Estimated by a model fitted to DFT

- monoclinic zirconium dioxide (P21/c, No. 14), N substitutional on O complexed with interstitial vanadium: ML-estimated HSE06 binding energy (positive if they attract) (N_O(+3) + vanadium_i(+3) → N_O–vanadium_i(+6)) -0.87 eV
- monoclinic hafnia, Ta substitutional on Hf complexed with interstitial C (Ta_Hf–C_i): ML-estimated HSE06 binding energy (positive if they attract) (Ta_Hf(+1) + C_i(0) → Ta_Hf–C_i(+1)) 0.36 eV
- α-stannous oxide (P4/nmm, No. 129), Mg substitutional on Sn complexed with a vacant Sn site (MgSn–VSn): surrogate HSE06 binding energy (positive if they attract) (Mg_Sn(0) + v_Sn(-2) + 2 h⁺ → Mg_Sn–v_Sn(0)) 0.44 eV
- diamond-cubic germanium, interstitial Fe complexed with interstitial O (Fe_i–O_i): ML-predicted HSE06 (remark: shallow levels aren't counted) transition level above valence band (+1/0) 0.49 eV
- diamond (carbon), substitutional P dopant complexed with interstitial H (P_C–H_i): surrogate HSE06 (remark: shallow levels aren't counted) transition level above valence band (+2/+1) 0.53 eV
- wurtzite AlN (P63mc), As on N's site next to Mg on Al's site: ML-predicted HSE06 (remark: shallow levels aren't counted) transition level below conduction band (0/-1) 3.33 eV
- hexagonal La2O3 (P-3m1), Ge on La's site next to W on La's site: ML-HSE06 binding energy (positive if they attract) (Ge_La(-3) + W_La(-1) → Ge_La–W_La(-4)) 0.72 eV
- diamond cubic silicon (Fd-3m, No. 227), substitutional Pd dopant complexed with interstitial vanadium: estimated HSE06 (remark: shallow levels aren't counted) transition level below conduction band (0/-1) 0.21 eV
- cubic zinc telluride, Al substitutional on Zn complexed with a Sc substitutional on Zn (AlZn–ScZn): surrogate HSE06 binding energy (positive if they attract) (Al_Zn(+1) + Sc_Zn(+1) → Al_Zn–Sc_Zn(+2)) -0.2 eV
- beta-gallium(III) oxide (C2/m, No. 12), Mo substitutional on Ga complexed with a vacant O site (MoGa–VO): ML-estimated HSE06 (remark: shallow levels aren't counted) transition level above valence band (+3/+2) 2.23 eV
- cubic indium(III) phosphide (F-43m, No. 216), Mg substitutional on In complexed with interstitial Cr (Mg_In–Cr_i): estimated HSE06 binding energy (positive if they attract) (Mg_In(-1) + Cr_i(+1) → Mg_In–Cr_i(0)) 0.57 eV
- SiO2 (P3221), Br migration by the interstitial mechanism, α-quartz, charge +1: estimated HSE06 migration barrier 0.56 eV